# A fitted model's guesses for materials that may not exist (not simulated directly)

At the ML-r2SCAN+U level, Sr3Mn3V4SnO14 [No. 164] shows an estimated V(∂E_g^dir/∂V) of 1.91 eV. According to ML-r²SCAN, SbAsS3 [No. 2] has an estimated V(∂E_g^dir/∂V) of 2.14 eV. At the ML-r²SCAN level, Sr8Mo8SeS7N16 [No. 1] shows an estimated V(∂E_g^dir/∂V) of 0.14 eV. According to ML-r2SCAN+U, Si3GeO7 [P21/m] has an estimated V(∂E_g^dir/∂V) of -0.41 eV. According to ML-r²SCAN, Ba2Al2SiO7 [No. 4] has an estimated V(∂E_g^dir/∂V) of -4.58 eV. At the ML-r2SCAN+U level, RbLiMnO2 [C2/m] shows an estimated V(∂E_g^dir/∂V) of -3.28 eV. According to ML-r²SCAN, BaY2Ge3O10 [P21/m] has an estimated V(∂E_g^dir/∂V) of -3.05 eV. At the ML-r2SCAN+rVV10 level, discandium trisulfide [No. 12] shows an estimated V(∂E_g^dir/∂V) of 2.68 eV.